These calculated values have been blurred a little, so none is exact

Q: What does approximate HSE06 give for the Ag(Zn)-Sn(Zn) complex in ZnO?
A: The charge-state transition level (2+/+) referenced to the VBM is 0.49 eV.

Q: What does approximate HSE06 give for the W(Hf)-V(O) complex in monoclinic ordered Hf₀.₅Zr₀.₅O₂ (Pc) (ordered alloy structure) (remark: some electrons of W_Hf–v_O(-3) may be the host's own; some electrons of W_Hf(-3) may be the host's own)?
A: The pairing energy (positive if bound) for W(Hf)³⁻ + V(O)⁰ → (W(Hf)-V(O))³⁻ is 1.67 eV.